ML estimates for known or invented materials (not calculations):

[ML-r2SCAN+rVV10 with HSE06 band edges] Pm(0001)/Ag2BaSnSe4(010) Schottky contact (remark: this method failed a lab check; 4f levels left out): electron barrier = 0.4 eV
[ML-r2SCAN+rVV10 with HSE06 band edges] Dy(10-10)/MgO(100) Schottky contact (remark: this method failed a lab check; 4f levels left out): electron barrier = 1.9 eV